# ML estimates for real and hypothetical materials

At the ML-r2SCAN+rVV10 level, bilayer AgSiTeO3F3 (remark: this method failed a lab check) shows a W_sep of 0.378 J/m^2.
At the ML-HSE06 with spin–orbit coupling level, GaAs0.375Sb0.625/GaAs0.5P0.5 on GaAs0.125P0.875(001) (remark: this method failed a lab check) shows a valence band lineup (GaAs0.375Sb0.625 measured from GaAs0.5P0.5) of 1.17 eV.
According to ML-r2SCAN+rVV10 with HSE06 band edges, RbBr(100) covered by PrH2(111) (remark: this method failed a lab check; 4f levels left out) has a Schottky barrier height for electrons of 0.56 eV.
At the ML-r2SCAN with HSE06 band edges level, an O_{N} center in beta-Ca3Al2N4 (remark: further charges may be stable) shows a (0/−) level relative to the valence band maximum of 3.63 eV.
According to ML-r2SCAN, GaNi2Al3 (P4/mmm) has a predicted bandgap energy of 0.00 eV.
According to ML-r2SCAN, melt-quenched amorphous HfNbOx (Hf:Nb = 58:42) (remark: a learned potential made the glass) has a static relative permittivity ε_r of 20.2.
According to ML-r2SCAN, Ca2Pt4Sn3 (Cmce, No. 64) has a ħω_p of 3.77 eV.
At the ML-r2SCAN level, HfIrNi4 (F-43m, No. 216) shows a ħω_p of 3.25 eV.
At the ML-r2SCAN level, MnPdLi (I4/mmm, No. 139) shows an enthalpy of formation of -0.38 eV/atom.
According to an ML model of a dielectric-dependent hybrid with spin–orbit coupling, La0.5Bi0.5InO3/BaZr0.5Ti0.5O3 on Ba0.5Sr0.5Sn0.25Ge0.75O3(001) (remark: this method failed a lab check) has a valence band lineup (La0.5Bi0.5InO3 measured from BaZr0.5Ti0.5O3) of 1.03 eV.
According to ML-r2SCAN, V2W3Nb2 (C2/m, No. 12) has a predicted bandgap energy of 0.00 eV.
According to ML-r2SCAN, RbYPtO3 (C2/m, No. 12) has a m_e* of 0.52 mₑ.
At the ML-r2SCAN level, MgB18C2 (12-1) (P21/m, No. 11) shows a γ_surf of 2.86 J/m^2.
At the ML-r2SCAN level, the (121) surface of V3Bi2O8 (Imma) shows a γ_surf of 0.69 J/m^2.
At the ML-r2SCAN+rVV10 with HSE06 band edges level, Pn-3m Ag2O(110) on P3121 GeO2(01-11), fit 4 shows a valence band lineup (Ag2O measured from GeO2) of 2.87 eV.
According to ML-r2SCAN+rVV10 with HSE06 band edges, Li3NbO4(110) covered by Pt(100) (remark: this method failed a lab check) has a Schottky barrier height for electrons of 2.28 eV.